Rough figures, taken from calculations and perturbed at random

When the Sr_Hf-Y_Hf complex in HfO2 [Pca21] is calculated with approximate HSE06 (remark: the host may rearrange around Sr_Hf–Y_Hf(+2); the host may rearrange around Sr_Hf–Y_Hf(+1)), the E(+2/+1) − E_VBM is 0.2 eV.
We ran approximate HSE06 on the nearest-neighbour pair of substitutional Mg on the Al site and one Si atom in place of a host Al atom in theta-Al2O3 and found that its ε(0/-2) referenced to the valence band edge is 6.46 eV.
When the nearest-neighbour pair of one Ge atom in place of a host Ga atom and Cl substituting for O in β-Ga2O3 is calculated with approximate HSE06, the ε(+2/0) above the valence band maximum is 3.39 eV.
When the nearest-neighbour configuration of an extra H atom between lattice sites and a vacant Ge site in rutile GeO2 is calculated with approximate HSE06 (remark: the host may rearrange around v_Ge–H_i(0); v_Ge–H_i can rearrange into a lower defect), the position of the 0/-2 level above the VBM is 1.59 eV.